Crystal & Symmetry & Theory & Shear elastic modulus [GPa] \\
\hline
Sc$_{4}$Ag$_{2}$AuIn & R-3m & ML-r²SCAN & 34.0 \\